Machine-learning estimates, not calculations

Calculations on BiFeO3(11-20) on SiC(110) [F-43m] with surrogate r2SCAN+rVV10 yield a work of separation of 3.87 J/m².